Estimated by a model fitted to DFT

estimated r²SCAN+rVV10 gives P6/mmm SrPd5(10-10) on P-62m Pd2Si(10-10) a work of separation per unit area of 3.4 J m⁻².

estimated r²SCAN+rVV10 predicts that tetragonal YSi2 (101) on top of tetragonal WSi2 (001) has a work of separation per unit area of 2.6 J m⁻².